Output of a DFT surrogate for possibly hypothetical materials (not calculations)

We ran ML-DFT (r2SCAN) on Fe₂₁B₆Sb₂ (Fm3̄m) and found that its interband ε2 (3 eV) is 14.8. We ran ML-DFT (r2SCAN) on SrRh2Ag3 (P6/mmm) and found that its interband ε2 (3 eV) is 9.5.